Rough figures, taken from calculations and perturbed at random

- monoclinic ZrO2 [P21/c], C on O's site next to interstitial H: approximate HSE06 binding energy associated with C_O(-2) + H_i(-1) → C_O–H_i(-3) -0.23 eV
- InGaZnO4 [P2/m], Ga substituting for Zn adjacent to W at a site normally held by In, an ordered alloy: approximate HSE06 binding energy in the neutral charge state -0.44 eV
- HfZrO4 [Pc], O_i defect as a nearest neighbour of one Ta atom in place of a host Hf atom, an ordered alloy: approximate HSE06 (remark: the host may rearrange around Ta_Hf–O_i(0)) neutral complex dissociation energy 2.08 eV
- zircon-type HfSiO4, La on Hf's site next to N on O's site: approximate HSE06 E_B (neutral) 0.7 eV
- wurtzite GaN, complex of Mn in place of one Ga atom and an extra, interstitial F atom: approximate HSE06 (remark: Mn_Ga–F_i can rearrange into a lower defect; F_i can rearrange into a lower defect) binding energy (positive if they attract) (Mn_Ga(-1) + F_i(-1) → Mn_Ga–F_i(-2)) -0.18 eV
- rhombohedral LaAlO3, empty Al lattice site next to a vacant O site: approximate HSE06 energy lowering upon pairing, v_Al(-3) + v_O(+2) → v_Al–v_O(-1) 1.84 eV
- quartz-type GeO2, substitutional nitrogen on the oxygen sublattice next to yttrium on the germanium site: approximate HSE06 (remark: N_O–Y_Ge can rearrange into a lower defect; Y_Ge can rearrange into a lower defect) binding energy (attraction positive) for N_O(0) + Y_Ge(0) → N_O–Y_Ge(0) 1.28 eV
- Si-I, C_Si-In_Si complex: approximate HSE06 defect-pair binding energy for C_Si(0) + In_Si(0) → C_Si–In_Si(0) 0.63 eV